Estimated by a model fitted to DFT

ML-predicted HSE06 gives substitutional tellurium on the oxygen sublattice beside silicon at a zinc site in InGaZnO4 (space group P2/m) (an ordered alloy) a binding energy of the neutral pair of -0.04 eV. surrogate HSE06 predicts that I on O's site next to Sc on Si's site in α-quartz SiO2 has a charge-conserving binding energy for I_O(+2) + Sc_Si(0) → I_O–Sc_Si(+2) of 3.44 eV. surrogate HSE06 predicts that a K atom at an interstitial site beside Mn replacing a Hf atom in hafnon, HfSiO4 has a binding energy (positive if they attract) (Mn_Hf(0) + K_i(+1) → Mn_Hf–K_i(+1)) of 0.53 eV. surrogate HSE06 gives the 1NN complex of substitutional Sb on the Zr site with one La atom in place of a host Zr atom in HfZrO4 (space group Pc) (an ordered alloy) an energy lowering upon pairing, La_Zr(0) + Sb_Zr(+1) → La_Zr–Sb_Zr(+1) of 0.19 eV. ML-predicted HSE06 gives a nearest-neighbor pair of Ta in place of one Al atom and N in place of one Al atom in 2H-AlN a reaction energy gain for N_Al(0) + Ta_Al(+2) → N_Al–Ta_Al(+2) of 1.02 eV. estimated hybrid DFT (HSE06) predicts that a vanadium interstitial defect adjacent to N replacing O in corundum (Al$_2$O$_3$) has a pairing energy for E$_F$ = E$_v$ + E$_g$/2 (> 0 is attractive) of 1.95 eV. ML-predicted HSE06 gives a single N atom replacing Ge with P at a site normally held by Si as its nearest neighbour in SiGe, ordered as zinc blende (the real alloy is random) a pair binding energy for a Fermi level at the conduction band's bottom of 1.22 eV. ML-predicted HSE06 predicts that C on N's site next to interstitial N in wurtzite GaN has a binding energy (attraction positive) for C_N(+1) + N_i(+2) → C_N–N_i(+3) of 3.26 eV. ML-HSE06 gives the C_O-V_Sc pair in cubic Sc2O3 (space group Ia-3) a binding energy (positive if they attract) (Fermi level at mid-gap) of 5.18 eV. surrogate HSE06 predicts that the Na_Zn-Sn_Zn pair in zinc-blende ZnSe has a neutral complex dissociation energy of 1.98 eV. estimated HSE06 gives N substituting for F adjacent to an interstitial K atom in CaF2 (space group Fm-3m) a neutral complex dissociation energy of 6.46 eV. ML-HSE06 predicts that Be on Si's site next to I on N's site in beta-Si3N4 has a binding energy for all-neutral constituents of 8.86 eV. ML-HSE06 predicts that aluminum replacing a silicon atom next to a Mo_Si substitution in 4H-SiC (space group P63mc) has a charge-neutral pair binding energy of 1.96 eV. ML-HSE06 gives Y substituting for Ga in the first coordination shell of Be occupying one Ga site in zinc-blende GaAs a binding energy at E_F = mid-gap of 0.13 eV. ML-predicted HSE06 predicts that substitutional Si on the Ge site with the Cl interstitial as its nearest neighbour in α-Ge has a binding energy at E_F = mid-gap of 0.28 eV. surrogate HSE06 gives a single Be atom replacing Zr with Cl substituting for O as its nearest neighbour in zircon-type ZrSiO4 a binding energy with the Fermi level at the valence band's top of 1.5 eV. estimated HSE06 gives the Ni_i defect and a single Cl interstitial side by side in silicon a stabilization energy of the pair in Cl_i(0) + Ni_i(0) → Cl_i–Ni_i(0) of 0.32 eV. ML-estimated HSE06 gives an extra, interstitial C atom beside a F_O substitution in monoclinic Ga2O3 a binding energy at E_F = the conduction band's bottom of 0.44 eV. surrogate HSE06 predicts that the nearest-neighbour configuration of B at a site normally held by Cu and the Cd_Cu substitutional defect in Cu2O (space group Pn-3m) has a binding energy at E_F = mid-gap of 0.21 eV. ML-HSE06 predicts that the nearest-neighbour configuration of F occupying one As site and Be at an interstitial site in zinc-blende AlAs (space group F-43m) has a binding energy (positive if they attract) (F_As(-2) + Be_i(0) → F_As–Be_i(-2)) of 1.45 eV. estimated HSE06 gives Mn in place of one Ti atom next to a Si atom occupying a Ti site in anatase TiO2 an association energy for Mn_Ti(0) + Si_Ti(0) → Mn_Ti–Si_Ti(0) of 0.1 eV. ML-estimated HSE06 gives a complex of a magnesium atom occupying a hafnium site and selenium in place of one oxygen atom in monoclinic HfO2 (space group P21/c) a reaction energy gain for Mg_Hf(0) + Se_O(+6) → Mg_Hf–Se_O(+6) of 3.39 eV. estimated HSE06 gives Hf on the Mg sublattice paired with the Al_Mg substitutional defect at nearest-neighbour distance in rock-salt MgO a neutral binding energy of 0.39 eV. ML-estimated HSE06 predicts that the nearest-neighbour configuration of a vacancy left by a missing W atom and Ti substituting for W in 2H-WSe2 (space group P63/mmc) has a charge-conserving binding energy for Ti_W(-2) + v_W(-1) → Ti_W–v_W(-3) of -0.13 eV.